Predictions of a model fitted to DFT for possibly hypothetical materials (not simulated directly):

Formula, Symmetry, System, Method, Activation barrier for hopping [eV]
NiZr8Se8, Pnma, "Se migration by the vacancy mechanism, path: the easiest", ML-r2SCAN on a learned potential's paths, 1.96
CuPSnSe4, Imma, "Cu vacancy (Va(Cu)) diffusion, path: the easiest", ML-r2SCAN on a learned potential's paths, 0.76
Mn3K2Po4, Ibam, "interstitial Po (Po(i)) diffusion, path: the easiest", ML-HSE06 on a learned potential's paths, 0.34
Ba5Si8O21, C2/c, "Ba vacancy (Va(Ba)) diffusion, ion charge: 2, path: the easiest", ML-r2SCAN on a learned potential's paths, 1.40